Estimates for ideal, clean interfaces

Crystal; Theory; Remark; W_sep [J/m2]
monoclinic Ni5Ge3 (100)/CrB-type NiB (010); estimated r2SCAN+rVV10; -; 3.5
tetragonal CuGaS2 (101)/monoclinic In2Ge2O7 (010); estimated r2SCAN+rVV10; -; 0.8
L21 Co2FeAl (110)/orthorhombic Ir2Si (100); estimated r2SCAN+rVV10; -; 4
Sr (001) in contact with C49-structured TiSi2 (010); estimated r2SCAN+rVV10; this method has passed no lab check, and failed one on pairs that react; 1.7
cubic HfRu (111)/trigonal SnSe2 (0001); estimated r2SCAN+rVV10; this method failed a lab check: work of separation; 2.9
I4/mmm RbAgO(110) on P63mc AlN(11-20); estimated r2SCAN+rVV10; -; 0.8
P63/mmc Ti2GaC(10-10) on F-43m BP(100); estimated r2SCAN+rVV10; this method failed a lab check: work of separation; 2.8
1T-PdTe2 (0001)/cubic V3Sb (111); estimated r2SCAN+rVV10; -; 2.9
trigonal TiTe2 (0001)/trigonal TiS2 (0001); estimated r2SCAN+rVV10; this method failed a lab check: work of separation; 0.3
cubic Ir (100)/fcc Rh (110); estimated r2SCAN+rVV10; -; 5.5
tetragonal NbPd3 (112)/GaSe (0001) [P63/mmc]; estimated r2SCAN+rVV10; this method failed a lab check: work of separation; 1
Pm-3m CoGa(110) on Fm-3m Ir(111); estimated r2SCAN+rVV10; -; 4.7